Rough figures, taken from calculations and perturbed at random

monoclinic HfO2, Ca on the Hf site next to Lu in place of one Hf atom | approximate HSE06 (remark: the host may rearrange around Ca_Hf–Lu_Hf(+2); the host may rearrange around Ca_Hf(0)) | binding energy for Ca_Hf(0) + Lu_Hf(+1) + h⁺ → Ca_Hf–Lu_Hf(+2): 0.69 eV
monoclinic ZrO2, vacancy of O next to a vacancy of Zr | approximate HSE06 (remark: the host may rearrange around v_O–v_Zr(+1); the host may rearrange around v_Zr(-1); v_Zr can rearrange into a lower defect) | fixed-charge binding energy (q = +1): 1.77 eV